Rough figures, taken from calculations and perturbed at random.

Approximate DFT-r2SCAN predicts the segregation energy at the deepest site for Au with B in solid solution (500 K) to be -0.7 eV.
Turning to an interfacial Pb_Ge or Pb_Si defect in the Ge/Si(110) heterostructure (areal density 1.59 × 10¹⁴ cm⁻²), the approximate DFT-r2SCAN partition energy (inside Ge less inside Si) amounts to about 0.03 eV.
Next is a Sc atom occupying a Hf lattice site adjacent to Cu at an interstitial site in m-HfO2, where approximate DFT-HSE06 puts the metastable transition level above valence band (0/-1) at about 5.5 eV.
The approximate DFT-r2SCAN result for the upper bound on the migration barrier (in all three dimensions) of Au_i migration in ordered ferroelectric HfZrO4 (q=-1) (remark: In r2SCAN a form with the displaced host atom further from the guest, or the host further rearranged, lies up to 0.1 eV below the lowest compact form) is 2.83 eV.
The approximate r²SCAN with HSE06 band edges value of the electron barrier for the β-Ga2O3(-201)–Ni3Ge interface (remark: this method failed its lab check) is about 0.31 eV.
The value we adopt for the approximate DFT-HSE06 migration barrier (within the (0 0 1) plane) of Be_i migration in rhombohedral LiTaO3 (q=+2) is about 0.09 eV.
Q: What is the approximate DFT-r2SCAN binding energy (positive if they attract) (Ga_Ge(-1) + N_Ge(+1) → Ga_Ge–N_Ge(0)) for a substitutional Ga impurity adjacent to a substitutional N impurity in Ge? A: 0.99 eV.
Note that the approximate DFT-HSE06 migration barrier (along [1 2 -1]) for B_i migration in rhombohedral LiTaO3 (q=+3) is about 1.34 eV.
In the case of a Mg atom occupying a Ti lattice site adjacent to a Nb atom occupying a Ti lattice site in anatase TiO2 (I41/amd, tetragonal), the binding energy (positive if they attract) (between neutral defects) from approximate DFT-HSE06 is 2.83 eV.
Approximate r²SCAN with HSE06 band edges predicts the hole barrier for Hf2Pd on ZnSe(001) (remark: this method failed its lab check) to be 1.55 eV.
